Estimated by a model fitted to DFT

Calculations on P2$_{1}$/c As$_{2}$S$_{3}$(010)/P$\bar{3}$m1 BaMg$_{2}$P$_{2}$(0001) with ML-r2SCAN+rVV10 yield a separation work of 0.51 J/m2.
With ML-r2SCAN+rVV10, we obtain for Pm$\bar{3}$m LaZn(110)/Fd$\bar{3}$m YPt$_{2}$(100) a separation work of 2.9 J/m2.
Calculations on Fm$\bar{3}$m NiSi$_{2}$(110)/Fm$\bar{3}$m Ag(111) with ML-r2SCAN+rVV10 yield a separation work of 1.95 J/m2.
Calculations on P6$_{3}$/mmc Ti$_{3}$AlC$_{2}$(0001)/P6$_{3}$/mmc MnSb(10$\bar{1}$1) with ML-r2SCAN+rVV10 yield a separation work of 3.45 J/m2.
With ML-r2SCAN+rVV10, we obtain for Fm-3m Rh2P(100) on R-3c LaCuO3(01-12) a separation work of 3.95 J/m2.
With ML-r2SCAN+rVV10, we obtain for Fd$\bar{3}$m ZrMo$_{2}$(111)/Fm$\bar{3}$m LuS(100) a separation work of 2.41 J/m2.
Calculations on Fm$\bar{3}$m NaI(110)/Cmm2 V$_{2}$MoO$_{8}$(010) with ML-r2SCAN+rVV10 yield a separation work of 0.44 J/m2.
With ML-r2SCAN+rVV10, we obtain for Cmcm ZrSi(111)/Im$\bar{3}$m W(110) a separation work of 4.28 J/m2.
Calculations on R$\bar{3}$m RbNdS$_{2}$(10$\bar{1}$4)/Pca2$_{1}$ HfO$_{2}$(110) with ML-r2SCAN+rVV10 yield a separation work of 1.08 J/m2.
Calculations on Pm$\bar{3}$m SrTl(110)/Pbcn V$_{2}$C(110) with ML-r2SCAN+rVV10 yield a separation work of 2.34 J/m2.
With ML-r2SCAN+rVV10, we obtain for R-3m Bi4Se3(0001) on Pnma GeS(001) (remark: this method failed a lab check: work of separation) a separation work of 0.29 J/m2.
Calculations on R$\bar{3}$m Bi(01$\bar{1}$2)/Fm$\bar{3}$m BaF$_{2}$(111) with ML-r2SCAN+rVV10 (remark: this method failed a lab check: work of separation) yield a separation work of 0.2 J/m2.